Estimates for ideal, clean interfaces

Pm-3m PrMg(100) on P6/mmm NbB2(0001) | ML-estimated r²SCAN+rVV10 | work of separation: 3.77 J m-2
tetragonal tin(100)/hexagonal yttrium diboride (11$\bar{2}$0) | ML-estimated r²SCAN+rVV10 | work of separation: 1.85 J m-2
Sr(001) on Zr-ended CaZrO3(010) (orthorhombic perovskite structure) | ML-estimated r²SCAN+rVV10 (remark: this method failed a lab check: a work of adhesion's change between two substrates) | work of separation: 1.23 J m-2
cubic AuZn(100)/fluorite-type PtIn$_{2}$(111) | ML-estimated r²SCAN+rVV10 | work of separation: 1.94 J m-2
Pm-3m RuAl(110) on Fm-3m Pb(100) | ML-estimated r²SCAN+rVV10 | work of separation: 2.18 J m-2
orthorhombic platinum silicide (101)/orthorhombic Ba$_{2}$ZnSb$_{2}$(011) | ML-estimated r²SCAN+rVV10 (remark: this method failed a lab check: work of separation) | work of separation: 1.8 J m-2
orthorhombic nickel monosilicide (001)/cubic LaZn(100) | ML-estimated r²SCAN+rVV10 | work of separation: 2.97 J m-2
body-centered tetragonal indium(001)/monoclinic yttrium disilicate (110) | ML-estimated r²SCAN+rVV10 (remark: this method failed a lab check: work of separation) | work of separation: 0.54 J m-2
rock-salt sodium hydride (100)/cubic zinc selenide (110) | ML-estimated r²SCAN+rVV10 | work of separation: 0.45 J m-2
monoclinic magnesium tungstate (010)/cubic rubidium oxide (100) | ML-estimated r²SCAN+rVV10 | work of separation: 0.41 J m-2
antifluorite sodium oxide (110)/trigonal Ag$_{2}$BaS$_{2}$(0001) | ML-estimated r²SCAN+rVV10 | work of separation: 0.95 J m-2
hexagonal tungsten mononitride (0001)/hexagonal silicon nitride (0001) | ML-estimated r²SCAN+rVV10 (remark: this method failed a lab check: work of separation) | work of separation: 4.06 J m-2
orthorhombic V$_{3}$B$_{4}$(112)/orthorhombic Ru$_{2}$Si(100) | ML-estimated r²SCAN+rVV10 | work of separation: 5.41 J m-2
hexagonal titanium monoselenide (10$\bar{1}$0)/trigonal magnesium bromide (0001) | ML-estimated r²SCAN+rVV10 (remark: this method failed a lab check: work of separation) | work of separation: 0.18 J m-2
rhombohedral nickel carbide (11$\bar{2}$3)/α-Pa(110) | ML-estimated r²SCAN+rVV10 | work of separation: 4.45 J m-2
film of palladium(001) on yttrium monosilicide (111) | ML-estimated r²SCAN+rVV10 (remark: this method has passed no lab check, and failed one on pairs that react) | work of separation: 3.93 J m-2